Estimated by a model fitted to DFT

Compound	Method	Remark	Interfacial work of separation [J/m2]
Pmmn Ag3Sn(100) on P21/m HfSe3(001)	ML-estimated r2SCAN+rVV10	this method failed a lab check: work of separation	0.79
P6_3/mcm Ti5Si3(10-10)/P-3m1 Nd2O2Se(0001) interface	ML-estimated r2SCAN+rVV10	this method failed a lab check: work of separation	2.08